Estimated by a model fitted to DFT

Calculations on Au(110) (Fm-3m) on KInTe2(100) (I4/mcm) with surrogate r2SCAN+rVV10 (remark: this method failed a lab check: work of separation) yield a work of separation of 0.8 J/m². With surrogate r2SCAN+rVV10, we obtain for NbGe2(10-10) (P6_222) on LaPb3(110) (Pm-3m) a work of separation of 2.1 J/m². Calculations on Fm-3m Rh(111) on P63/mcm Nb5N6(10-12) with surrogate r2SCAN+rVV10 yield a work of separation of 3.06 J/m². With surrogate r2SCAN+rVV10, we obtain for Cr2AlC(0001) (P6_3/mmc) on SrTl(111) (Pm-3m) a work of separation of 2.39 J/m².